Surrogate-model predictions

With surrogate HSE06, we obtain for a complex of Ti on the Ge site and Y on the Ge site in rutile GeO2 [P42/mnm, No. 136] (remark: shallow levels aren't counted) a donor level (+/0) above Ev of 0.3 eV.

Calculations on S on O's site next to interstitial Li in cubic Y2O3 [Ia-3] with ML-HSE06 yield a binding energy Eb (energy cost of separating the pair) for S_O (q = +4) + Li_i (q = +1) ⇌ (S_O–Li_i) (q = +5) of -0.84 eV.

With ML-estimated r²SCAN, we obtain for C-vacancy-assisted migration of C-site Re in CTa [Fm-3m, No. 225] (rock-salt) a migration barrier of 4.22 eV.

Calculations on Al-vacancy-assisted migration of Al-site Cd in AlN [P63mc, No. 186] (wurtzite, q=-4) with ML-estimated r²SCAN yield a migration barrier of 2.41 eV.

With estimated HSE06, we obtain for a complex of Sn on the C site and interstitial O in 4H-CSi [P63mc, No. 186] a binding energy Eb (energy cost of separating the pair) for Sn_C (q = 0) + O_i (q = 0) ⇌ (Sn_C–O_i) (q = 0) of 0.35 eV.

Calculations on a complex of Ta on the Hf site and interstitial K in m-HfO2 with estimated HSE06 yield a binding energy Eb (energy cost of separating the pair) for neutral defects of 0.94 eV.

Calculations on a complex of Cu on the In site and interstitial Li in zinc-blende InP [F-43m, No. 216] with surrogate HSE06 yield a binding energy Eb (energy cost of separating the pair) for Cu_In (q = -2) + Li_i (q = +1) ⇌ (Cu_In–Li_i) (q = -1) of 0.93 eV.

With ML-estimated HSE06, we obtain for a complex of Re on the Ga site and Si on the Ga site in hexagonal GaN (remark: shallow levels aren't counted) a transition level (4+/3+) above Ev of 0.2 eV.

Calculations on S on Te's site next to interstitial Cd in zinc-blende CdTe [F-43m] with surrogate HSE06 yield a binding energy Eb (energy cost of separating the pair) for S_Te (q = 0) + Cd_i (q = 0) ⇌ (S_Te–Cd_i) (q = 0) of 0.43 eV.

Calculations on a complex of interstitial O and interstitial vanadium in diamond cubic Si with surrogate HSE06 yield a binding energy Eb (energy cost of separating the pair) for neutral defects of 0.66 eV.

With ML-estimated r²SCAN, we obtain for O-vacancy-assisted migration of O-site C in Al2O3 [R-3c, No. 167] (corundum, q=+2) a migration barrier of 2.65 eV.

With surrogate HSE06, we obtain for a complex of Mg on the Zn site and interstitial Mn in wurtzite OZn (remark: shallow levels aren't counted) a triple donor level (3+/2+) above Ev of 0.57 eV.

Calculations on a complex of Sb on the Si site and a Si monovacancy in β-N4Si3 with ML-predicted HSE06 (remark: shallow levels aren't counted) yield a transition level (−/3−) above Ev of 2.73 eV.

Calculations on a complex of Be on the Si site and interstitial F in alpha-quartz O2Si [P3221, No. 154] with ML-estimated HSE06 (remark: shallow levels aren't counted) yield a triple acceptor level (2−/3−) above Ev of 4.76 eV.

With ML-estimated HSE06, we obtain for a complex of K on the Zr site and Ta on the Zr site in monoclinic O2Zr [P21/c, No. 14] a binding energy Eb (energy cost of separating the pair) for K_Zr (q = -3) + Ta_Zr (q = 0) ⇌ (K_Zr–Ta_Zr) (q = -3) of 0.18 eV.

Calculations on a complex of P on the Si site and Zn on the Si site in zinc-blende GeSi [F-43m, No. 216] (ordered alloy phase) with ML-HSE06 (remark: shallow levels aren't counted) yield an acceptor level (0/−) above Ev of 0.12 eV.